Surrogate-model predictions

At the surrogate r2SCAN level, vacancy-mediated Cu diffusion in TaN (P-6m2) (WC-type, on N's site, paired with a vacancy of N) shows an activation energy for migration of 4.55 eV.

At the ML-predicted HSE06 level, mobile interstitial Ag in charge state +2 in θ-Al2O3 shows a migration energy of 0.46 eV.

According to surrogate HSE06, a vacancy left by a missing Zr atom and the Ta_Zr substitutional defect side by side in HfZrO4 (Pc) (an ordered alloy) has a charge-conserving binding energy for Ta_Zr(-1) + v_Zr(-4) → Ta_Zr–v_Zr(-5) of -0.22 eV.

According to estimated HSE06, Ag on Si's site next to Ge on C's site in 4H-SiC has a binding energy (positive if they attract) (Ag_Si(0) + Ge_C(+1) → Ag_Si–Ge_C(+1)) of 1.13 eV.